Task: estimate the ML-HSE06 result for SiO2(NO2)(NO3) in R-3m.
Answer: predicted energy gap 4.02 eV

Task: estimate the ML-HSE06 result for Cd2SeO in P3m1.
Answer: predicted energy gap 0.52 eV

Task: estimate the ML-HSE06 result for Li2ZnTiO4 in Pmn2_1.
Answer: predicted energy gap 5.89 eV

Task: estimate the ML-HSE06 result for NaHgO in C2/m.
Answer: predicted energy gap 2.23 eV

Q: What does ML-HSE06 give for SrTh5Sb3 in I4/mmm?
A: The predicted energy gap is 0.00 eV.

Task: estimate the ML-HSE06 result for La6HfCd6O16 in Pm.
Answer: predicted energy gap 0.58 eV

Task: estimate the ML-HSE06 result for RaB2H6 in R3m.
Answer: predicted energy gap 5.25 eV

Q: What does ML-HSE06 give for Sr2MgAs2 in Cmc2_1?
A: The predicted energy gap is 1.81 eV.

Q: What does ML-HSE06 give for Lu2BeC2 in I4/mmm?
A: The predicted energy gap is 0.00 eV.

Task: estimate the ML-HSE06 result for Y4LuTa3Si3O21 in P21.
Answer: predicted energy gap 5.74 eV

Task: estimate the ML-HSE06 result for Sn3Sb4 in R-3m.
Answer: predicted energy gap 0.00 eV

Task: estimate the ML-HSE06 result for Sr3Ga2N4 in P21/c.
Answer: predicted energy gap 2.57 eV

Task: estimate the ML-HSE06 result for Ga5Re3Ge5Os2 in I4mm.
Answer: predicted energy gap 0.64 eV

Task: estimate the ML-HSE06 result for La5PbSe4 in I4/mmm.
Answer: predicted energy gap 0.00 eV

Q: What does ML-GW (G₀W₀@HSE06) give for Ga2C2O7 in C2/c?
A: The predicted energy gap is 7.87 eV.

Q: What does ML-HSE06 give for Cu3SnO4 in I4/mmm?
A: The predicted energy gap is 0.00 eV.